Ru(11-20)/1L antimonene contact by ML-r2SCAN+rVV10 -> W_ad (unrelaxed) 4.67 J m-2
NaPrP2S6 in P21/c, #14, Pr/Na site exchange, charge: 0 by ML-r²SCAN -> swap energy ΔE_swap for two nearby atoms 1.26 eV
Rh(001) bonded to rutile-type MgF2(100) by ML-r2SCAN+rVV10 with HSE06 band edges -> n-type Schottky barrier 3.22 eV
Mg32Cu3Sn7Pd in Pa-3, #205 by ML-r²SCAN -> shear modulus μ 32.1 GPa
CaGdGa4O8 in P3, #143 by ML-r²SCAN -> shear modulus μ 42.8 GPa
Fm-3m BaF2(111) on P63/mmc MoTe2(0001) by ML-r2SCAN+rVV10 with HSE06 band edges -> ΔE_v (BaF2 relative to MoTe2) -4.02 eV
MnFeS2 in P-4m2, #115, (101) slab by ML-r²SCAN -> surface energy γ 0.52 J m-2
Cs3ReO4 in I-42m, #121 by ML-r²SCAN -> m_e* 2.31 m0
Ni3Mo/a-ZrO2 stack by ML-r²SCAN (remark: a learned potential made the glass) -> W_sep (unrelaxed) 2.06 J m-2
TiC(100)/1L Sb2Te3 contact by ML-r2SCAN+rVV10 -> W_ad (unrelaxed) 0.48 J m-2
BaFeSnO4 in Imma, #74, (110) slab by ML-r²SCAN -> VBM depth below vacuum 2.92 eV
Al0.6875Ga0.3125As0.1875Sb0.8125/MgSe0.8125Te0.1875 on InP(001) by ML-HSE06 with spin–orbit coupling (remark: this method failed a lab check) -> ΔE_v (Al0.6875Ga0.3125As0.1875Sb0.8125 relative to MgSe0.8125Te0.1875) 1.86 eV
a-S60Te21Mn19 by ML-r2SCAN with HSE06's shift (remark: a learned potential made the glass; this method failed a lab check) -> estimated Tauc optical gap 1.18 eV
F-43m InSb(110) on Pm-3m SrTiO3(110) by ML-r2SCAN+rVV10 with HSE06 band edges -> ΔE_v (InSb relative to SrTiO3) 2.88 eV
MgSc2Tl9 in R-3m, #166 by ML-r²SCAN -> plasma frequency ω_p 4.89 eV
Se4BiP3 in Amm2, #38, (010) slab by ML-r2SCAN+rVV10 -> surface energy γ 0.24 J m-2
Ti4Ir5Al in P4/mmm, #123 by ML-r2SCAN, from the Fermi surface -> mean plasma energy ħω_p 4.87 eV
KLiFeSi4O10 in P-1, #2 by ML-r2SCAN+U (remark: without LO-TO splitting) -> highest-frequency Γ mode without LO–TO splitting 1144 cm^-1
Al(111) bonded to Sr-terminated orthorhombic perovskite-type SrHfO3(101) by ML-r2SCAN+rVV10 with HSE06 band edges -> n-type Schottky barrier 1.46 eV
TaW2N5 in Pc, #7, (010) slab by ML-r²SCAN -> workfunction 5.09 eV
HgAl2SiO6 in P21/c, #14 by ML-r²SCAN -> heat of formation -2.57 eV per atom
NiZrSe2 in I-42d, #122, Va_Ni migration, path: the easiest by ML-r2SCAN on a learned potential's paths -> migration barrier 1.05 eV
Cs(NH3)2Te in C2/c, (210) surface by ML-r2SCAN+rVV10 -> surface energy γ 0.19 J m-2
SrMg(WO4)2 in R-3, #148 by ML-r²SCAN (remark: without LO-TO splitting) -> highest-frequency Γ mode without LO–TO splitting 961 cm^-1